{"compound": "monoclinic Zn₂HfGeO₆", "space_group": "C2/m", "method": "ML-r²SCAN", "ε0 − ε∞": 16.4}
{"compound": "tetragonal Rh₃GeC", "space_group": "I4/mcm", "method": "ML-r²SCAN", "net spin moment [μB/atom]": 0.000}
{"compound": "rhombohedral Mg₂Sc₂MnZnNi₃₀", "space_group": "R-3m", "method": "ML-r²SCAN", "interband contribution to ε2 at 1.5 eV": 28.4}
{"compound": "I4/mmm HfH2(101) on F-43m AlP(110)", "method": "ML-r2SCAN+rVV10 with HSE06 band edges", "remark": "this method failed a lab check", "barrier height ΦBp [eV]": 1.76}
{"compound": "Fe6Sn2Si", "space_group": "P-62m", "method": "ML-r²SCAN", "volume-normalized absorption cross section of a small nanosphere in water (400–700 nm) [μm²/μm³]": 16.0}
{"compound": "cubic YN", "space_group": "Fm-3m", "method": "ML-r²SCAN", "vibrational Helmholtz free energy at 600 K [meV atom⁻¹]": -66}
{"compound": "tetragonal Sr₇La₁₆YIr₈Au₈", "space_group": "I4mm", "method": "ML-r²SCAN", "vt [km/s]": 1.44}
{"compound": "orthorhombic CaNi₅Ga₂", "space_group": "Immm", "method": "ML-r²SCAN", "electronic DOS g(EF) [per eV per atom]": 0.472}